Predictions of a model fitted to DFT for real and hypothetical materials (not calculations).

Calculations on CuSc2O4 (space group I-42d) with ML-DFT-HSE06 yield an ion-clamped dielectric constant of 4.55. With an ML model of a dielectric-dependent hybrid with spin–orbit coupling, we obtain for the interface of SrTi0.25Hf0.75O3 with LaScO3 on Ba0.5Pb0.5ZrO3(001) (remark: this method failed a lab check) a conduction band step from SrHf0.75Ti0.25O3 to LaScO3 of 1.44 eV. With ML-HSE06 with spin–orbit coupling, we obtain for Al0.25Ga0.75N/Mg0.125Cd0.1875Zn0.6875O on Mg0.375Zn0.625O(10−10) (remark: this method failed a lab check) a valence band step from Mg0.125Cd0.1875Zn0.6875O to Al0.25Ga0.75N of -0.12 eV. Calculations on Cu2ZnTiGa4 (space group I-42m) with ML-HSE06+D3 yield an estimated band gap Eg of 0.00 eV.